Task: estimate the ML-r2SCAN+rVV10 with HSE06 band edges result for orthorhombic CdP<sub>2</sub>(100) with a B1 LiF(100) overlayer.
Answer: valence band offset ΔE<sub>v</sub> (positive if lower in CdP<sub>2</sub>) -5.17 eV

Task: estimate the ML-r2SCAN result for Rb5YSe4 (C2/m).
Answer: predicted E<sub>g</sub> 2.08 eV